These calculated values have been blurred a little, so none is exact.

According to approximate r²SCAN+rVV10 with HSE06 band edges, the valence offset (film less substrate) for P4mm BaTiO<sub>3</sub> (100) grown on P4/nmm BaHBr (001) equals about -1.8 eV.
In approximate HSE06 + spin-orbit coupling, the segregation energy from the bulk associated with sample 2 of silicon contacted by amorphous Ni<sub>0.50</sub>Si<sub>0.50</sub> with the Si atom at site 3 of plane 1 (adjacent to 2 Ni and 2 Si) replaced by P is about -0.55 eV.
The unrelaxed work of separation for crystalline Ir<sub>3</sub>Pt deposited on a-HfSiO<sub>4</sub> (remark: a learned potential made the glass), according to approximate r2SCAN, is 0.83 J/m².
Approximate r2SCAN predicts the segregation energy (from the interior of Si0.75Ge0.25) for carbon substituted for germanium or silicon at the interface of Si<sub>0.75</sub>Ge<sub>0.25</sub> grown on Si(001) (0.42×10¹⁴ atoms/cm²) (remark: the alloy is an ordered stand-in) to be about -0.05 eV.
For the segregation energy per defect for the Ru(21-30) GB with O_i at site 1, the approximate r2SCAN value is about -2.14 eV.
